Estimated by a model fitted to DFT

estimated r2SCAN+rVV10 predicts that Zr(0001) on ZrO2(001) (tetragonal zirconia structure) (remark: this method failed a lab check: a work of adhesion's change between two substrates) has a reversible work per unit area to separate the interface into two free surfaces of 2.63 J m⁻². estimated r2SCAN+rVV10 predicts that TaSb<sub>2</sub> (10-1) with a Ru (0001) overlayer has a work per unit area to separate the interface into two free surfaces of 2.58 J m⁻². estimated r2SCAN+rVV10 gives WN (10-12) with a NbO (100) overlayer a work per unit area to separate the interface into two free surfaces of 4.67 J m⁻². estimated r2SCAN+rVV10 predicts that Ga (001) with a Fe<sub>3</sub>Si (110) overlayer has a work per unit area to separate the interface into two free surfaces of 2.49 J m⁻².